hexagonal Ba₃Y₄O₉ (0001) (space group P6₃22)
functional: ML-r²SCAN
valence band maximum below the vacuum level: 2.4 eV

Ru2AlAu2 (space group P-3m1)
functional: ML-PBEsol
modulus of rigidity: 55 GPa

rhombohedral K₄TeSe₅ (213̄4) (space group R3̄m)
functional: an ML model of the study of adsorption in HSE06 (starting from r2SCAN+rVV10's structures)
HSE06 adsorption energy of CO: -0.2 eV

Pb2NiF6 (space group P-3m1), at 300 K
functional: ML-r2SCAN+U
lattice thermal conductivity without isotope scattering: 1.2 W/m-K

amorphous Si89Y8Ti3 oxynitride with 30% N
functional: an ML model of a learned potential
density: 2.8 g/cm^3

cubic HgAl₂F₆ (space group Fd3̄m)
functional: ML-r²SCAN
remark: without LO-TO splitting
highest optical phonon frequency at Γ: 692 cm^-1

orthorhombic CaAg₅Zn₇ (space group Imm2)
functional: ML-r²SCAN
modulus of rigidity: 30 GPa

CuAu (101) in contact with Sr-terminated SrMoO₃ (001)
functional: ML-r2SCAN+rVV10
remark: this method failed a lab check
interfacial cleavage energy: 1.3 J m-2

Sn₀.₄₉In₀.₂₅Si₀.₁₇Zn₀.₀₉Ox glass
functional: ML-r2SCAN+rVV10
remark: a learned potential made the glass
Young's modulus E: 108 GPa

rhombohedral NOF₃ (112̄0) (space group R3m)
functional: ML-r2SCAN+rVV10
surface energy: 0.1 J m-2

MgSnN2 (space group P3m1), (10-10) surface
functional: ML-r²SCAN
valence band maximum below the vacuum level: 4.9 eV

Cr (110) (Im3̄m)/Ca₄Bi₂O (001) (I4/mmm) interface
functional: ML-r2SCAN+rVV10
remark: this method failed a lab check
work of separation (WoS): 1.5 J m-2